Q: What does ML-r2SCAN give for Sc<sub>3</sub>NiRu<sub>2</sub>Al<sub>3</sub> [P-62m]?
A: The plasma frequency ω<sub>p</sub> is 3.64 eV.

Q: What does ML-r²SCAN+rVV10 give for KRh<sub>2</sub>Sb<sub>2</sub> [Pnma]?
A: The plasma frequency ω<sub>p</sub> is 2.77 eV.